Surrogate-model predictions

Crystal  Symmetry  System  Method  Result
polar orthorhombic HfO2  Pca21  complex of a single W atom replacing Hf and the Hf monovacancy at nearest-neighbour separation  ML-estimated HSE06  binding energy for W_Hf(+2) + v_Hf(0) → W_Hf–v_Hf(+2) 0.19 eV
θ-Al2O3  -  In at a site normally held by Al and a single Mg atom replacing Al on neighbouring sites  ML-estimated HSE06  binding energy of the complex formed via In_Al(0) + Mg_Al(0) → In_Al–Mg_Al(0) 0.15 eV